Compound & Method & Remark & Work of separation [J/m²] \\
\hline
CsCl-type SmRh(110)/cubic Ge(100) junction & ML-r²SCAN+rVV10 & this method failed a lab check & 2.37 \\
cubic Ca(100)/cubic NaF(100) junction & ML-r²SCAN+rVV10 & this method failed a lab check & 0.25 \\
tetragonal MoO2(100)/hexagonal NbSe2(0001) junction & ML-r²SCAN+rVV10 & this method failed a lab check & 0.20 \\
layered LiNbO2(0001)/tetragonal ZnF2(110) junction, fit 2 & ML-r²SCAN+rVV10 & this method failed a lab check & 0.83 \\
hexagonal La(0001)/monoclinic BiVO4(110) junction & ML-r²SCAN+rVV10 & this method failed a lab check & 3.21 \\
bcc Mo(110)/cubic GaP(111)B junction & ML-r²SCAN+rVV10 & this method failed a lab check & 3.38 \\
orthorhombic KO(010)/orthorhombic GdAlO3(001) junction & ML-r²SCAN+rVV10 & this method failed a lab check & 0.93 \\
Fm-3m Ag(111) on I-4 Zr3Te(110), fit 2 & ML-r²SCAN+rVV10 & this method failed a lab check & 2.65 \\
cubic TmMg(100)/cubic ScPd3(100) junction & ML-r²SCAN+rVV10 & this method failed a lab check & 4.12 \\
orthorhombic Sr2Ge(100)/tetragonal SrWO4(101) junction & ML-r²SCAN+rVV10 & this method failed a lab check & 1.06 \\
P4/mmm BaNb4O6(100) on Pm-3m SrTl(111) & ML-r²SCAN+rVV10 & this method failed a lab check & 1.75 \\
hexagonal AuSn(10-11)/PbFCl-type LaSF(001) junction & ML-r²SCAN+rVV10 & this method failed a lab check & 0.72 \\
cubic Si(100)/orthorhombic ScGe2(010) junction & ML-r²SCAN+rVV10 & this method failed a lab check & 2.63 \\
Fd-3m Bi2Ru2O7(110) on R-3 CaSnF6(01-12) & ML-r²SCAN+rVV10 & this method failed a lab check & 0.59 \\
R-3m RbPrSe2(10-14) on P63/mmc BN(0001) & ML-r²SCAN+rVV10 & this method failed a lab check & 0.32 \\
F-43m BeTe(110) on I4/mcm Hf2Si(101) & ML-r²SCAN+rVV10 & this method failed a lab check & 1.59 \\
I-42d CuBSe2(101) on F-43m BP(110) & ML-r²SCAN+rVV10 & this method failed a lab check & 1.17 \\
rhombohedral Sb2Te2Se(0001)/cubic Ge(100) junction & ML-r²SCAN+rVV10 & this method failed a lab check & 0.59 \\
orthorhombic GeS(100)/perovskite YScO3(100) junction & ML-r²SCAN+rVV10 & this method failed a lab check & 0.67 \\
cubic Si(100)/trigonal HfSe2(0001) junction & ML-r²SCAN+rVV10 & this method failed a lab check & 0.55 \\
fluorite-type NiSi2(111)/cubic NaF(100) junction & ML-r²SCAN+rVV10 & this method failed a lab check & 0.37 \\
Fm-3m MgO(100) on I4/mcm CuAl2(101) & ML-r²SCAN+rVV10 & this method failed a lab check & 0.83 \\
tetragonal BaSrTi2O6(100) [perovskite (110)]/orthorhombic MgGeN2(010) junction & ML-r²SCAN+rVV10 & this method failed a lab check & 1.81 \\
orthorhombic SrZnO2(001)/hexagonal MoS2(0001) junction & ML-r²SCAN+rVV10 & this method failed a lab check & 0.47 \\
C49 ZrSi2(001)/tetragonal SnO2(101) junction & ML-r²SCAN+rVV10 & this method failed a lab check & 2.52 \\
cubic Pd3Sn(110)/orthorhombic BaCl2(101) junction & ML-r²SCAN+rVV10 & this method failed a lab check & 0.80 \\
tetragonal CdSnP2(110)/rhombohedral Al4C3(0001) junction, fit 2 & ML-r²SCAN+rVV10 & this method failed a lab check & 0.56 \\
tetragonal Hf3Te2(001)/cubic YSe(100) junction & ML-r²SCAN+rVV10 & this method failed a lab check & 0.83 \\
half-Heusler LiAlGe(110)/tetragonal BaS3(001) junction & ML-r²SCAN+rVV10 & this method failed a lab check & 1.33 \\
α-SnWO4(110)/half-Heusler TmNiSb(110) junction & ML-r²SCAN+rVV10 & this method failed a lab check & 1.38 \\
tetragonal AcOCl(001)/cubic SiGe(110) junction & ML-r²SCAN+rVV10 & this method failed a lab check & 0.28 \\
tetragonal ZrAl3(001)/cubic MgS(100) junction & ML-r²SCAN+rVV10 & this method failed a lab check & 0.86 \\